Estimates from a network trained on simulations for real and hypothetical materials (not calculations):

1. Cd$_{2}$PdSc (Cmcm): ML-r2SCAN root mean square (RMS) electron velocity on the Fermi surface 5.27 ×10⁵ m/s
2. Ca2PdSn3 (Pmmm): ML-r2SCAN root mean square (RMS) electron velocity on the Fermi surface 6.15 ×10⁵ m/s
3. C$_{9}$Ca$_{2}$Sc$_{4}$V$_{2}$Zr (P$\bar{3}$m1): ML-r2SCAN root mean square (RMS) electron velocity on the Fermi surface 2.98 ×10⁵ m/s
4. CaCo$_{2}$Si$_{2}$ (P4/nmm): ML-r2SCAN root mean square (RMS) electron velocity on the Fermi surface 3.39 ×10⁵ m/s